Estimates for ideal, clean interfaces

Pd₃Te₂ (010) (Cmcm) with a PdCu₃ (100) (Pm3̄m) overlayer
functional: estimated r2SCAN+rVV10
W_sep: 2.53 J/m2

Ru (101̄1) (P6₃/mmc) with a FePt (101) (P4/mmm) overlayer
functional: estimated r2SCAN+rVV10
W_sep: 4.71 J/m2